In addition, the ML-estimated thermal conductivity of Mn3RhSi (P213) is 24.1 W m⁻¹ K⁻¹.

CBr displays an ML-estimated room-temperature thermal conductivity of 18.2 W/(m K).